These calculated values have been blurred a little, so none is exact.

In this work, the valence band offset of GaN with respect to Sc0.8Ba0.2O1.4 for Sc0.8Ba0.2O1.4 deposited on GaN (remark: a learned potential made the glass) at the approximate r2SCAN with hybrid band edges level is about 0.64 eV.
Turning to a TaB2/ZnO(0001) Schottky contact (remark: this method failed its lab check), the approximate r2SCAN with HSE06 band edges Schottky barrier to the valence band amounts to 2.70 eV.
As for a NdGa2(0001) contact to BP(111)B (remark: this method failed a lab check: a barrier's change between two metals on one substrate; 4f levels left out), the Schottky barrier to the valence band with approximate r2SCAN+rVV10 with HSE06 band edges comes out at about 0.65 eV.
Approximate r2SCAN with HSE06 band edges predicts the Schottky barrier to the valence band for a LaSn3/diamond(110) Schottky contact (remark: this method failed its lab check) to be 1.18 eV.
The approximate r2SCAN with HSE06 band edges result for the Schottky barrier to the valence band of a Nb3Ge/Ge(111) Schottky contact is 0.38 eV.
The table lists the approximate r2SCAN+rVV10 with HSE06 band edges Schottky barrier to the valence band for a Li(110) contact to monoclinic Ga2O3(100) (remark: this method failed a lab check: a barrier's change between two metals on one substrate) as 4.19 eV.
The Schottky barrier to the valence band that approximate r2SCAN with HSE06 band edges assigns to the ZrO2–crystalline Nb3Ni interface, with 7 interfacial O atoms per nm² (remark: a learned potential made the glass; doubtful) is about 4.37 eV.
